ML-r2SCAN+rVV10 gives triclinic Cd3HgMg4S2Se6 (P-1) a ΔE_f of -1.04 eV atom⁻¹.

ML-r2SCAN meta-GGA predicts that LuMgPb (P-62m) has a bulk modulus B_0 of 57 GPa.

ML-r2SCAN meta-GGA predicts that amorphous Si0.68Al0.25Y0.07O0.959N0.588 (remark: a learned potential made the glass) has a formation energy of -2.24 eV atom⁻¹.

ML-r2SCAN meta-GGA gives hexagonal CaGe2LaMgY (P6_3/mmc) a r2SCAN plasma frequency of 1.92 eV.

ML-r2SCAN meta-GGA gives a dilute Mg impurity in hexagonal ruthenium metal (Ru) (P6_3/mmc) a solution enthalpy referenced to the pure solute element of 0.97 eV.

ML-r2SCAN meta-GGA gives TiAuGa2 (P4/mmm) a bulk modulus B_0 of 131 GPa.

ML-r2SCAN+rVV10 gives the orthorhombic AlSr2Te5Y(010) surface (Cmc2_1) a specific surface energy of 0.48 J/m2.

ML-HSE06 hybrid DFT predicts that monoclinic Li3Ni5H10C9O12 (P2_1/c) has an ε_inf of 3.01.

ML-HSE06 with spin–orbit coupling predicts that In0.4375Al0.5625As0.9375P0.0625/Al0.375Ga0.625As on GaAs(001) (remark: this method failed a lab check) has a conduction band offset of the second layer with respect to the first layer of 0.12 eV.

ML-r2SCAN with hybrid band edges gives amorphous Sc0.8Si0.2O1.6 on Ge (remark: a learned potential made the glass; this method failed a lab check) an electron injection barrier of 3.02 eV.

ML-r2SCAN with HSE06's shift predicts that amorphous Se57Bi43 oxide (remark: a learned potential made the glass; this method failed a lab check) has a predicted Tauc gap energy E_T of 4.08 eV.

ML-r2SCAN meta-GGA predicts that amorphous 31.6La2O3·38.2TiO2·30.3GeO2 (remark: a learned potential made the glass) has a static relative permittivity of 19.9.

ML-r2SCAN+rVV10 with HSE06 band edges predicts that the orthorhombic MgGeN2(100)/cubic CaSe(100) heterojunction has a valence band offset of the film with respect to the substrate of -0.84 eV.

ML-r2SCAN+rVV10 gives amorphous 78.2HfO2·14.2ZrO2·6.1SiO2·1.5Lu2O3 (remark: a learned potential made the glass) a Young's modulus of elasticity of 143 GPa.

an ML model of the study of a defect (r2SCAN+rVV10, against HSE06's band edges) gives In-site Ir in hexagonal indium monoselenide (InSe) (P6_3/mmc) (remark: further charges may be stable) a defect formation energy at mid-gap under the most favorable growth conditions of 2.44 eV.

ML-r2SCAN+rVV10 gives orthorhombic K3La2Se6U (Pna2_1) (at a temperature of 300 K) a k_L (no isotope scattering) of 1.79 W m⁻¹ K⁻¹.

ML-r2SCAN meta-GGA gives the cubic AlMo4Te8(100) surface (F-43m) an adsorption energy E_ads of H at the r2SCAN level of 0.16 eV.

ML-r2SCAN meta-GGA predicts that CrPt2Mg2 (I4/mmm) has a bare plasma frequency ω_pl of 4.46 eV.

ML-r2SCAN meta-GGA predicts that the orthorhombic MoRuTi4(130) surface (Cmmm) has a vacuum work function of 3.80 eV.

ML-r2SCAN meta-GGA gives W in Pt at 600 K a free energy of grain boundary segregation of -0.03 eV.

ML-r2SCAN+U predicts that trigonal GaO6TaTh (P-31c) has a predicted band-gap energy of 4.54 eV.

ML-r2SCAN+rVV10 gives LiClO3 (P21) an electron effective mass m* of 4.0 m₀.

ML-r2SCAN with hybrid band edges predicts that the a-Al0.9Sm0.1O1.45/GaN insulator-semiconductor interface (remark: a learned potential made the glass; this method failed a lab check; 4f levels left out) has an electron injection barrier of 2.43 eV.

ML-r2SCAN with HSE06 band edges gives a HfRh/ZnS(110) Schottky junction (remark: this method failed a lab check) a Φ_Bn of 1.08 eV.

ML-r2SCAN meta-GGA predicts that Pd5Pt (C2/m) has a ΔE_f of -0.01 eV atom⁻¹.

ML-r2SCAN meta-GGA gives the (10-11) surface of Zr3Ti2Mn3 (P63/mcm) a specific surface energy of 1.88 J/m2.

ML-r2SCAN+rVV10 gives the (012) surface of Ba2CuSn3 (Fmmm) a vacuum work function of 3.39 eV.

ML-HSE06 hybrid DFT predicts that hexagonal CoTe2Ti6 (P-62m) has a predicted band-gap energy of 0.00 eV.

ML-r2SCAN+rVV10 predicts that trigonal B3GaHg2SbSi3 (P-3m1) has a rigidity modulus of 38.5 GPa.

ML-r2SCANh predicts that triclinic Ag2GeS3SeZn (P1) has a static dielectric constant ε_0 of 8.9.

ML-r2SCAN meta-GGA gives trigonal CdHoLiP2 (P-3m1) an average linear thermal expansion coefficient at 300 K of 14.2 ×10⁻⁶ K⁻¹.

ML-r2SCAN meta-GGA gives triclinic SnSr4Zn (P-1) a predicted band-gap energy of 0.00 eV.